Machine-learning estimates, not calculations

- Sc2O3 in Ia-3, Cu migration by the interstitial mechanism, bixbyite, charge +2: ML-estimated HSE06 rate-limiting migration barrier 1.16 eV
- ZnSe in F-43m, migration of interstitial Mn, zinc-blende, charge +2: ML-estimated r2SCAN migration barrier 0.68 eV
- BAs in F-43m, Mo in interstitial configuration, q = 0, zinc-blende: estimated r2SCAN hopping barrier for long-range diffusion 2.52 eV
- α-Al2O3, diffusing Ru interstitials in charge state +4: ML-r2SCAN kinetic barrier to long-range diffusion 4.63 eV
- HfSiO4 in I41/amd, Ti in interstitial configuration, q = +3, zircon-type: ML-predicted r2SCAN migration barrier 0.64 eV
- garnet Y3Al5O12, O-site S with an adjacent O vacancy [0]: surrogate r2SCAN migration barrier 3.6 eV
- LiTaO3 in R3c, Au migration by the interstitial mechanism, rhombohedral, charge +3: estimated r2SCAN migration barrier 2.23 eV
- BeO in P63mc, interstitial tellurium diffusion, wurtzite, charge 0: ML-estimated HSE06 kinetic barrier to long-range diffusion 1.5 eV
- BN in P63/mmc, interstitial palladium diffusion, hexagonal, charge +2: ML-HSE06 rate-limiting migration barrier 0.38 eV
- SnO in P4/nmm, Ti interstitial carrying total charge +4, tetragonal: surrogate r2SCAN rate-limiting migration barrier 1.07 eV
- TiO2 in I41/amd, interstitial Au, q = -1, anatase: estimated HSE06 diffusion barrier 0.96 eV
- C in Fd-3m, lanthanum hopping via vacancies, diamond-cubic, on C's site, paired with a vacancy of C, charge -1: ML-estimated HSE06 migration enthalpy 9.51 eV
- SiC in P63mc, vacancy-mediated oxygen diffusion, 4H, on C's site, paired with a vacancy of C, charge -2: ML-estimated HSE06 migration barrier 3.94 eV
- LaAlO3 in R-3c, migration of interstitial Pd, rhombohedral, charge +2: ML-estimated r2SCAN energy barrier for diffusion (excluding formation) 2.59 eV
- InP, 0 state of vacancy-assisted C on P sites (with V_P), zinc-blende: surrogate r2SCAN migration barrier 2.19 eV
- CoSi2, P on the Co site paired with a Co vacancy, fluorite-type: ML-predicted r2SCAN kinetic barrier to long-range diffusion 2.83 eV